ML-r2SCAN predicts that Li1 Pt1 V2 Zr4 in P3̄m1, trigonal has a maximum sphere-projected spin moment of 1.99 μ_B.
ML-r2SCAN predicts that Te2 Ti1 V1 in P4/mmm, tetragonal has a maximum sphere-projected spin moment of 2.34 μ_B.
ML-r2SCAN+rVV10 predicts that CoMnP2 in P-4m2 has a maximum sphere-projected spin moment of 2.09 μ_B.
ML-r2SCAN gives As4 Cr3 Ni1 Th2 in P4̄m2, tetragonal a maximum sphere-projected spin moment of 3.16 μ_B.
ML-r2SCAN+U+rVV10 gives Cu2 F8 Hf1 in C2, monoclinic a maximum sphere-projected spin moment of 0.80 μ_B.
ML-r2SCAN+U predicts that Co3 Mg1 O8 in Cmc2₁, orthorhombic has a maximum sphere-projected spin moment of 0.98 μ_B.
ML-r2SCAN+rVV10 gives Mn1 N2 O2 S2 in C2/m, monoclinic a maximum sphere-projected spin moment of 4.02 μ_B.
ML-r2SCAN gives CoMoIr2Rh5 in P2221 a maximum sphere-projected spin moment of 2.08 μ_B.
ML-r2SCAN predicts that Fe1 Nb2 Ru1 in Fm3̄m, cubic has a maximum sphere-projected spin moment of 2.13 μ_B.
ML-r2SCAN gives Fe1 Ge1 Rh1 Si1 in Pmmn, orthorhombic a maximum sphere-projected spin moment of 1.93 μ_B.
ML-r2SCAN+rVV10 predicts that Cs2 Mn1 O2 Se2 in C2/m, monoclinic has a maximum sphere-projected spin moment of 2.10 μ_B.
ML-r2SCAN gives Au1 Cu1 In1 Sc1 in F4̄3m, cubic a maximum sphere-projected spin moment of 0.23 μ_B.
ML-r2SCAN predicts that O4 Ru1 Zn1 in P2₁/c, monoclinic has a maximum sphere-projected spin moment of 0.89 μ_B.
ML-r2SCAN predicts that Fe2 Ge2 N1 Y1 Zr1 in Cm, monoclinic has a maximum sphere-projected spin moment of 2.42 μ_B.
ML-r2SCAN predicts that B5 C3 Co1 Ga2 Ta8 in Amm2, orthorhombic has a maximum sphere-projected spin moment of 1.32 μ_B.
ML-r2SCAN+U predicts that FePd2Cl8 in C2/m has a maximum sphere-projected spin moment of 3.99 μ_B.
ML-r2SCAN+U+rVV10 gives Cl3 Co1 K1 in P6₃/mmc, hexagonal a maximum sphere-projected spin moment of 2.63 μ_B.
ML-r2SCAN predicts that PdCrTe3 in R-3 has a maximum sphere-projected spin moment of 3.24 μ_B.
ML-r2SCAN predicts that Fe2 Ga3 Zr1 in P6/mmm, hexagonal has a maximum sphere-projected spin moment of 2.44 μ_B.
ML-r2SCAN predicts that Co1 Ga1 Pt6 in P4/mmm, tetragonal has a maximum sphere-projected spin moment of 2.39 μ_B.
ML-r2SCAN+U gives Ac12 Cr1 Cu12 La4 Mo3 O48 in P1, triclinic a maximum sphere-projected spin moment of 1.19 μ_B.
ML-r2SCAN+U predicts that Sr3Cu2O4F2 in I4/mmm has a maximum sphere-projected spin moment of 0.58 μ_B.
ML-r2SCAN predicts that Al20 Co9 Fe1 Ru3 Zr2 in C2, monoclinic has a maximum sphere-projected spin moment of 1.84 μ_B.
ML-r2SCAN+U predicts that Ca2Cu(PO4)2 in F222 has a maximum sphere-projected spin moment of 0.71 μ_B.